Estimated by a model fitted to DFT

With ML-estimated r²SCAN+rVV10, we obtain for BaAgSb(112̄0) with a NaRhO₂(101̄4) overlayer an ideal work of separation of 1.1 J/m².
With ML-estimated r²SCAN+rVV10, we obtain for NiTe₂(0001) with a Pd₂₀Te₇(112̄0) overlayer an ideal work of separation of 1.34 J/m².
Calculations on Y₂C(0001) with a W₂C(101) overlayer with ML-estimated r²SCAN+rVV10 yield an ideal work of separation of 3.32 J/m².
Calculations on Fm-3m TiN(100) on I-42d MgSiAs2(101) with ML-estimated r²SCAN+rVV10 (remark: this method failed a lab check: work of separation) yield an ideal work of separation of 0.99 J/m².
Calculations on Cmcm CaTi2O4(021) on Fm-3m Ir(111) with ML-estimated r²SCAN+rVV10 yield an ideal work of separation of 3.92 J/m².
With ML-estimated r²SCAN+rVV10, we obtain for Fm-3m Ir(111) on Pnma IrSi(101) an ideal work of separation of 4.56 J/m².
Calculations on Li₂CN₂(101) with a Ru(0001) overlayer with ML-estimated r²SCAN+rVV10 (remark: this method failed a lab check: work of separation) yield an ideal work of separation of 0.83 J/m².
Calculations on LaSF(001) with a CuInSe₂(110) overlayer with ML-estimated r²SCAN+rVV10 yield an ideal work of separation of 0.67 J/m².
With ML-estimated r²SCAN+rVV10, we obtain for P6222 NbGe2(10-10) on I41md TaAs(001) an ideal work of separation of 4.03 J/m².
Calculations on PrMg₂(111) with a NbSi₂(0001) overlayer with ML-estimated r²SCAN+rVV10 yield an ideal work of separation of 2.59 J/m².
With ML-estimated r²SCAN+rVV10, we obtain for WN(101̄2) with a TaRu(110) overlayer an ideal work of separation of 4.99 J/m².
Calculations on R-3m Bi2GeTe4(0001) on P63mc CdSe(11-20) with ML-estimated r²SCAN+rVV10 yield an ideal work of separation of 0.21 J/m².